A fitted model's guesses for materials that may not exist (not calculations).

| compound | method | remark | static dielectric constant |
|---|---|---|---|
| a-ZrO<sub>2</sub>-HfO<sub>2</sub>-SiO<sub>2</sub> (37 mol% HfO<sub>2</sub> and 19 mol% SiO<sub>2</sub>, balance ZrO<sub>2</sub>) | ML-r²SCAN | a learned potential made the glass | 17.1 |
| amorphous SiO<sub>2</sub>/SnO<sub>2</sub>-doped ZnO (17 mol% SiO<sub>2</sub> and 5 mol% SnO<sub>2</sub>) | ML-r²SCAN | a learned potential made the glass | 11.0 |